Surrogate-model predictions

Formula	Method	Remark	Interfacial work of separation [J m-2]
orthorhombic CaAg (001)/rutile iridium oxide (100) interface	ML-predicted r2SCAN+rVV10	-	3.07
sodalite-type tetracalcium trialuminate (100)/cubic gallium nitride (100) interface	ML-predicted r2SCAN+rVV10	-	2.29
cubic LuPd (110)/monoclinic niobium pentoxide (111) interface	ML-predicted r2SCAN+rVV10	this method failed a lab check: work of separation	2.49
Pmc21 ScAlN2(110) [wurtzite (10-10)] on Fm-3m PbS(110)	ML-predicted r2SCAN+rVV10	-	1.09
Fm-3m YB12(111) on R3m InSe(0001)	ML-predicted r2SCAN+rVV10	this method failed a lab check: work of separation	0.3
cubic scandium monosulfide (100)/pyrite-type palladium diantimonide (110) interface	ML-predicted r2SCAN+rVV10	-	1.28
MAX-phase V2GaC (0001)/orthorhombic Ca3VN3 (100) interface	ML-predicted r2SCAN+rVV10	this method failed a lab check: work of separation	1.62
cubic TmAu (100)/hexagonal pentatitanium trisilicide (10-10) interface	ML-predicted r2SCAN+rVV10	-	3.32
Pm-3m YbHg(100) on Fm-3m Ag(111)	ML-predicted r2SCAN+rVV10	-	2.22
iridium (111) bonded to N-terminated Ti3AlN (111)	ML-predicted r2SCAN+rVV10	this method has passed no lab check, and failed one on pairs that react	4.33
hexagonal ZrNi3 (0001)/C15 NdPt2 (111) interface	ML-predicted r2SCAN+rVV10	-	3.67
cubic dysprosium dihydride (111)/palmierite-type Ba3P2O8 (0001) interface	ML-predicted r2SCAN+rVV10	this method failed a lab check: work of separation	0.34
bcc potassium (100)/tetragonal Hf5Te4 (110) interface	ML-predicted r2SCAN+rVV10	-	0.41
cadmium (0001) bonded to anatase-type titanium dioxide (001)	ML-predicted r2SCAN+rVV10	this method failed a lab check: a work of adhesion's change between two substrates	0.53
tetragonal VNi3 (101)/tetragonal Hf5Te4 (100) interface	ML-predicted r2SCAN+rVV10	-	2.07
monoclinic zirconium trisulfide (001)/rhombohedral sodium yttrium sulfide (10-14) interface	ML-predicted r2SCAN+rVV10	-	0.34
tetragonal zirconia (101)/cubic rubidium chloride (110) interface	ML-predicted r2SCAN+rVV10	-	0.57
CsCl-type SmRh (110)/cubic aluminum phosphide (110) interface	ML-predicted r2SCAN+rVV10	this method failed a lab check: work of separation	1.92
titanium disilicide (010) (Fddd)/orthorhombic CsS (011) interface	ML-predicted r2SCAN+rVV10	this method failed a lab check: work of separation	0.39
hexagonal NdGa2 (0001)/rhombohedral Sb2Te2Se (0001) interface	ML-predicted r2SCAN+rVV10	this method failed a lab check: work of separation	1.78
Pm-3m TiRu(110) on Fd-3m La2Hf2O7(110)	ML-predicted r2SCAN+rVV10	this method failed a lab check: work of separation	1.4
orthorhombic Cu3Sn (001)/fcc nickel (110) interface	ML-predicted r2SCAN+rVV10	-	3.19
Fm-3m HfB12(110) on R-3 Mo3Te4(10-11)	ML-predicted r2SCAN+rVV10	-	1.48
rhombohedral Bi4Se3 (0001)/trigonal Sb2Te (0001) interface	ML-predicted r2SCAN+rVV10	-	0.48